Surrogate-model predictions

{"compound": "monoclinic zirconia", "space_group": "P21/c", "system": "interstitial Be next to Lu at the Zr position (Be(i)–Lu(Zr))", "method": "surrogate HSE06", "remark": "shallow levels aren't counted", "transition level below conduction band (+1/-1) [eV]": 0.73}
{"compound": "AlN (aluminum nitride)", "system": "Fe at the Al position next to Ag at the Al position (Fe(Al)–Ag(Al))", "method": "ML-estimated HSE06", "remark": "shallow levels aren't counted", "transition level below conduction band (-1/-2) [eV]": 3.23}
{"compound": "zincblende SiGe", "system": "Pd at the Si position next to Ba at the Si position (Pd(Si)–Ba(Si)), ordered mixed crystal", "method": "ML-estimated HSE06", "remark": "shallow levels aren't counted", "transition level below conduction band (-1/-2) [eV]": 0.26}
{"compound": "α-quartz silica", "system": "interstitial Fe next to Ge at the Si position (Fe(i)–Ge(Si))", "method": "surrogate HSE06", "remark": "shallow levels aren't counted", "transition level below conduction band (-1/-2) [eV]": 0.39}
{"compound": "monoclinic HfO2", "space_group": "P21/c", "system": "Be on Hf's site next to I on O's site", "method": "surrogate HSE06", "remark": "shallow levels aren't counted", "transition level below conduction band (+1/-1) [eV]": 3.66}
{"compound": "bixbyite indium oxide", "space_group": "Ia-3", "system": "Y at the In position next to P at the O position (Y(In)–P(O))", "method": "ML-predicted HSE06", "remark": "shallow levels aren't counted", "transition level below conduction band (+3/+1) [eV]": 0.82}
{"compound": "cubic Y2O3", "space_group": "Ia-3", "system": "interstitial Be next to interstitial O", "method": "surrogate HSE06", "remark": "shallow levels aren't counted", "transition level below conduction band (+3/+2) [eV]": 5.56}
{"compound": "Si (silicon)", "system": "interstitial Cu next to Ba on a lattice site (Cu(i)–Ba(Si))", "method": "ML-HSE06", "remark": "shallow levels aren't counted", "transition level below conduction band (0/-1) [eV]": 0.31}